{"compound": "monolayer WS2 on Ru(11-20)", "method": "ML-r²SCAN+rVV10", "unrelaxed work of adhesion [J m⁻²]": 1.78}
{"compound": "HfN(100)/single-layer MoSe2 junction", "method": "ML-r²SCAN+rVV10", "unrelaxed work of adhesion [J m⁻²]": 1.35}
{"compound": "TaC(100)/single-layer PtTe2 junction", "method": "ML-r²SCAN+rVV10", "unrelaxed work of adhesion [J m⁻²]": 0.96}
{"compound": "TiC(100)/single-layer α-In2Se3 (tetrahedral In down) junction", "method": "ML-r²SCAN+rVV10", "unrelaxed work of adhesion [J m⁻²]": 0.34}
{"compound": "Pb(110)/single-layer GaS junction", "method": "ML-r²SCAN+rVV10", "unrelaxed work of adhesion [J m⁻²]": 0.28}
{"compound": "Cr(110)/single-layer SnSe junction", "method": "ML-r²SCAN+rVV10", "unrelaxed work of adhesion [J m⁻²]": 4.11}
{"compound": "NbSe2/single-layer ZrS3 junction", "method": "ML-r²SCAN+rVV10", "unrelaxed work of adhesion [J m⁻²]": 0.27}
{"compound": "monolayer arsenene on HfN(100)", "method": "ML-r²SCAN+rVV10", "unrelaxed work of adhesion [J m⁻²]": 1.71}
{"compound": "Ti3C2Cl2/single-layer HfSe2 junction", "method": "ML-r²SCAN+rVV10", "unrelaxed work of adhesion [J m⁻²]": 0.24}
{"compound": "Os(10-10)/single-layer GeS junction", "method": "ML-r²SCAN+rVV10", "unrelaxed work of adhesion [J m⁻²]": 3.54}
{"compound": "monolayer PbI2 on TaN(110)", "method": "ML-r²SCAN+rVV10", "unrelaxed work of adhesion [J m⁻²]": 2.37}
{"compound": "VTe2/single-layer MoSi2N4 junction", "method": "ML-r²SCAN+rVV10", "unrelaxed work of adhesion [J m⁻²]": 0.29}
{"compound": "monolayer Bi2Se3 on Rh(111)", "method": "ML-r²SCAN+rVV10", "unrelaxed work of adhesion [J m⁻²]": 1.67}
{"compound": "Bi(01-12)/single-layer SnS junction", "method": "ML-r²SCAN+rVV10", "unrelaxed work of adhesion [J m⁻²]": 0.43}
{"compound": "ZrC(100)/single-layer TiS3 junction", "method": "ML-r²SCAN+rVV10", "unrelaxed work of adhesion [J m⁻²]": 0.69}
{"compound": "Au(100)/single-layer SnSe junction", "method": "ML-r²SCAN+rVV10", "unrelaxed work of adhesion [J m⁻²]": 1.02}
{"compound": "W(110)/single-layer MoSe2 junction", "method": "ML-r²SCAN+rVV10", "unrelaxed work of adhesion [J m⁻²]": 1.52}
{"compound": "Hf(0001)/single-layer PbI2 junction", "method": "ML-r²SCAN+rVV10", "unrelaxed work of adhesion [J m⁻²]": 2.65}
{"compound": "RuO2(110)/single-layer GeS junction", "method": "ML-r²SCAN+rVV10", "unrelaxed work of adhesion [J m⁻²]": 2.06}
{"compound": "Bi(0001)/single-layer BiOCl junction", "method": "ML-r²SCAN+rVV10", "unrelaxed work of adhesion [J m⁻²]": 0.26}
{"compound": "Cu(111)/single-layer SnS2 junction", "method": "ML-r²SCAN+rVV10", "unrelaxed work of adhesion [J m⁻²]": 1.96}
{"compound": "Bi(0001)/single-layer MoSi2N4 junction", "method": "ML-r²SCAN+rVV10", "unrelaxed work of adhesion [J m⁻²]": 0.24}
{"compound": "Pt(100)/single-layer ZrS3 junction", "method": "ML-r²SCAN+rVV10", "unrelaxed work of adhesion [J m⁻²]": 2.35}
{"compound": "monolayer PdS2 on CoSi2(110)", "method": "ML-r²SCAN+rVV10", "unrelaxed work of adhesion [J m⁻²]": 1.70}
{"compound": "As(01-12)/single-layer InSe junction", "method": "ML-r²SCAN+rVV10", "unrelaxed work of adhesion [J m⁻²]": 0.28}
{"compound": "Cd(10-10)/single-layer GaSe junction", "method": "ML-r²SCAN+rVV10", "unrelaxed work of adhesion [J m⁻²]": 0.30}
{"compound": "Ag(110)/single-layer Bi2Se3 junction", "method": "ML-r²SCAN+rVV10", "unrelaxed work of adhesion [J m⁻²]": 0.84}
{"compound": "TaC(100)/single-layer MoSi2N4 junction", "method": "ML-r²SCAN+rVV10", "unrelaxed work of adhesion [J m⁻²]": 0.48}
{"compound": "PdBi2/single-layer h-BN junction", "method": "ML-r²SCAN+rVV10", "unrelaxed work of adhesion [J m⁻²]": 0.27}
{"compound": "Au(100)/single-layer antimonene junction", "method": "ML-r²SCAN+rVV10", "unrelaxed work of adhesion [J m⁻²]": 1.07}
{"compound": "NiTe2/single-layer HfS2 junction", "method": "ML-r²SCAN+rVV10", "unrelaxed work of adhesion [J m⁻²]": 0.28}
{"compound": "monolayer HfSe2 on Hf(0001)", "method": "ML-r²SCAN+rVV10", "unrelaxed work of adhesion [J m⁻²]": 1.97}